ML-DFT-r2SCAN gives the (010) surface of Li4Ca3Ni5PdSe9 [Cmcm] a surface energy of 0.45 J/m2.

ML-DFT-r2SCAN predicts that the orthorhombic Ca2SiO4 (103) surface [Fddd] has a surface energy of 1.02 J/m2.

ML-DFT-r2SCAN gives the tetragonal SrMgAgSi2 (112) surface [I-4m2] a surface energy of 0.92 J/m2.

ML-DFT-r2SCAN predicts that the trigonal Y2MgHfTe6 (2-1-12) surface [P-31m] has a surface energy of 0.35 J/m2.

ML-r2SCAN+rVV10 gives the monoclinic AuIrO4 (001) surface [P21/c] a surface energy of 1.35 J/m2.

ML-DFT-r2SCAN predicts that the tetragonal H3Sc5O8 (001) surface [P-4m2] has a surface energy of 0.46 J/m2.

ML-DFT-r2SCAN gives the orthorhombic As2S5 (001) surface [P212121] a surface energy of 0.06 J/m2.

ML-DFT-r2SCAN predicts that the tetragonal CsNaGdTaO5 (100) surface [P4/nmm] has a surface energy of 0.71 J/m2.